Surrogate-model predictions

crystal  method  remark  result
Sr$_2$B$_2$O$_5$(100) covered by Ti$_3$SiC$_2$(0001)  ML-predicted r2SCAN+rVV10  this method failed a lab check: work of separation  work of separation per unit area 1.2 J m⁻²
MoB$_2$(01$\bar{1}$2) covered by Pt$_6$Si$_5$(001)  ML-predicted r2SCAN+rVV10  -  work of separation per unit area 3.4 J m⁻²
I4/mmm Mn2Au(110) on I4/mcm Co2B(110)  ML-predicted r2SCAN+rVV10  -  work of separation per unit area 3.4 J m⁻²
Co$_2$MnSi(111) covered by RhSi(100)  ML-predicted r2SCAN+rVV10  -  work of separation per unit area 3.9 J m⁻²
Ba$_2$ZnAs$_2$(010) covered by Ti$_5$Se$_4$(100)  ML-predicted r2SCAN+rVV10  this method failed a lab check: work of separation  work of separation per unit area 0.4 J m⁻²
P-3m1 Ge2As2Te5(0001) on I-42d SiO2(001)  ML-predicted r2SCAN+rVV10  -  work of separation per unit area 0.4 J m⁻²
NbB(001) covered by LaPt$_2$(110)  ML-predicted r2SCAN+rVV10  -  work of separation per unit area 3.7 J m⁻²
CuBr(111)A covered by rhombohedral Al$_2$O$_3$(0001)  ML-predicted r2SCAN+rVV10  -  work of separation per unit area 0.7 J m⁻²
SnO$_2$(101) covered by PdCu$_3$(110)  ML-predicted r2SCAN+rVV10  this method failed a lab check: work of separation  work of separation per unit area 1.9 J m⁻²
LiAlSi(100) covered by CrB(010)  ML-predicted r2SCAN+rVV10  this method failed a lab check: work of separation  work of separation per unit area 4.5 J m⁻²
MgSb$_2$O$_6$(001) covered by Au(100)  ML-predicted r2SCAN+rVV10  this method failed a lab check: work of separation  work of separation per unit area 1.4 J m⁻²
Rb$_2$Se(110) covered by Ca$_3$BiN(110)  ML-predicted r2SCAN+rVV10  -  work of separation per unit area 0.5 J m⁻²
Li(110) on ZrSi(111) (FeB structure)  ML-predicted r2SCAN+rVV10  this method has passed no lab check, and failed one on pairs that react  interface separation energy 1.9 J m⁻²